# ML estimates for materials that may not exist

We ran ML-r2SCAN with HSE06 band edges on HfRh on Si(111), with O segregated at the interface (remark: this method failed a lab check) and found that its electron barrier is 0.48 eV.
When In31TcTe16S32 (space group P1, triclinic) is calculated with ML-r2SCAN+rVV10, the estimated band gap is 0.88 eV.
We ran ML-r2SCAN+rVV10 on cubic TiRu(100)/orthorhombic GdScO3(001) (remark: this method failed a lab check) and found that its work of separation is 2.57 J/m².
When the (101) surface of Y2AlN3 (space group Immm) (from the bulk band edges) is calculated with ML-HSE06 hybrid DFT, the ionization energy is 3.52 eV.
When a BaHfxTi1−xO3 (x = 0.5)/SrZrO3 heterostructure on Y0.5Bi0.5ScO3(001) is calculated with an ML model of a dielectric-dependent hybrid+SOC (remark: this method failed a lab check), the hole barrier from the first layer into the second is 0.40 eV.
When Ga0.88Si0.12 glass is calculated with ML-HSE06 hybrid DFT (remark: a learned potential made the glass), the estimated gap without tail states is 2.03 eV.
When MgZn2As2 (space group P-3m1, trigonal) is calculated with ML-r2SCAN meta-GGA, the electronic permittivity by r2SCAN is 12.5.
When a PbZrO3/BaSnxGe1−xO3 (x = 0.75) heterostructure on LaSc0.5In0.5O3(001) is calculated with an ML model of a dielectric-dependent hybrid+SOC (remark: this method failed a lab check), the electron barrier from the first layer into the second is -2.19 eV.